formula, space group, method, permittivity at 633 nm (ε2)
LaSiGe, F-43m, ML-r2SCAN, 15.6